Estimated by a model fitted to DFT

formula  case  method  result
zinc-blende SiGe  Ge–B complex (Geᵢ–B_Ge), alloy in an ordered configuration  ML-predicted HSE06  binding energy (positive if they attract) (B_Ge(-1) + Ge_i(+2) → B_Ge–Ge_i(+1)) 1.29 eV
m-ZrO₂  Ti–Mo complex (Ti_Zr–Mo_Zr)  ML-estimated HSE06  binding energy (positive if they attract) (between neutral defects) 0.08 eV